Estimates from a network trained on simulations for possibly hypothetical materials:

* Al0.875Ga0.125P0.6875Sb0.3125/MgS interface, (110) orientation, at the in-plane lattice constant of ZnSe: ML-HSE06 + spin-orbit coupling (remark: this method failed a lab check) barrier height for holes going from Al0.875Ga0.125P0.6875Sb0.3125 to MgS 2.54 eV
* ZnTe/In0.75Al0.25As interface, (001) orientation, at the in-plane lattice constant of GaP0.0625Sb0.9375: ML-HSE06 + spin-orbit coupling (remark: this method failed a lab check) barrier height for holes going from ZnTe to In0.75Al0.25As 0.01 eV